A fitted model's guesses for materials that may not exist (not first-principles results).

According to ML-r²SCAN, SrGe on diamond(111) has a γ_int of 3.5 J m⁻².
At the ML-r²SCAN level, the InAlAs2(001)/La2Ni3 interface shows a γ_int of -1.7 J m⁻².
According to ML-r²SCAN, Rh2Sb on GaN(000-1) has a γ_int of 1.6 J m⁻².
At the ML-r²SCAN level, the β-Ga2O3(-201)/PdSn4 interface shows a γ_int of 1.0 J m⁻².
According to ML-r²SCAN, the AlN(000-1)/V3Au interface has a γ_int of 2.2 J m⁻².
At the ML-r²SCAN level, ErGa2 on InAlP2(001) shows a γ_int of -0.1 J m⁻².
According to ML-r²SCAN, YIr on Si(001), with segregated Al has a γ_int of -0.1 J m⁻².
At the ML-r²SCAN level, the c-BN(001)/Er3Si5 interface shows a γ_int of 2.9 J m⁻².
According to ML-r²SCAN, the O-terminated diamond(110)/FeB4 interface has a γ_int of -1.5 J m⁻².
At the ML-r²SCAN level, the Si(110)/W5Si3 interface, with segregated Pt shows a γ_int of 0.9 J m⁻².
At the ML-r²SCAN level, BaSi6 on Si(001), with segregated Zn shows a γ_int of 0.1 J m⁻².
At the ML-r²SCAN level, the GaN(10-10)/Ag interface shows a γ_int of 1.8 J m⁻².
At the ML-r²SCAN level, the 6H-SiC(0001)/Hf4CuSi4 interface shows a γ_int of 1.7 J m⁻².
According to ML-r²SCAN, the ZnO(10-10)/TiTe interface has a γ_int of -3.4 J m⁻².
At the ML-r²SCAN level, the ZnO(0001)/CoIn2 interface shows a γ_int of 0.8 J m⁻².
According to ML-r²SCAN, V on AlGaN2(000-1) has a γ_int of -0.6 J m⁻².
At the ML-r²SCAN level, YPt2 on SiGe(110) shows a γ_int of 0.1 J m⁻².
At the ML-r²SCAN level, the ZnO(10-10)/VPt interface shows a γ_int of 0.6 J m⁻².
At the ML-r²SCAN level, the AlGaSb2(110)/VIr interface shows a γ_int of 0.8 J m⁻².
At the ML-r²SCAN level, Rh on AlN(000-1) shows a γ_int of 2.3 J m⁻².
According to ML-r²SCAN, the AlGaAs2(001)/WGe2 interface has a γ_int of 1.4 J m⁻².
At the ML-r²SCAN level, VNi3 on ZnO(10-10) shows a γ_int of 1.4 J m⁻².
At the ML-r²SCAN level, the Ga2AsP(001)/TiPt3 interface shows a γ_int of 0.7 J m⁻².
According to ML-r²SCAN, the InP(110)/Ni3B interface has a γ_int of 0.8 J m⁻².